In place of calculations or measurements, all entries below give a machine-learned model's estimate of what the named method would yield. Some random noise has been added.

Evaluating the segregation energy (minimum dopant energy over interface sites minus its energy within the semiconductor) for a single Pd interstitial at the interface that Ge(111) forms with NiSi2 (remark: an idealized interface) with ML-predicted DFT-r2SCAN gives -1.24 eV.
Method: ML-predicted DFT-r2SCAN; property: energy of segregation (dopant at the optimal interface site minus dopant in the semiconductor); structure: the LaGe/Si(001) heterointerface hosting Sn on the Si sublattice (remark: an idealized interface); value: about -0.7 eV.
ML-predicted DFT-r2SCAN puts the interface segregation energy (lowest-energy interface site minus semiconductor bulk site) for N at a site normally held by Si at the interface of Hf3Si2 on Si(001) (remark: an idealized interface) at -4.2 eV.
Going by ML-predicted DFT-r2SCAN, the interfacial dopant segregation energy for the W (bcc)/Si(111) heterointerface hosting an interstitial Fe atom (remark: an idealized interface) should be about -2.5 eV.
The entry for the Ti interstitial placed at the Cu-on-Si(110) interface (remark: an idealized interface) records the ML-predicted DFT-r2SCAN segregation energy per atom (most stable interface position minus a position inside the semiconductor) as -1.4 eV.
ML-predicted DFT-r2SCAN segregation energy (final minus initial energy as the dopant leaves the semiconductor interior for the best interface site) for a single O interstitial in the interfacial region of Sc5Si3/Si(111) (remark: an idealized interface): -0.7 eV.
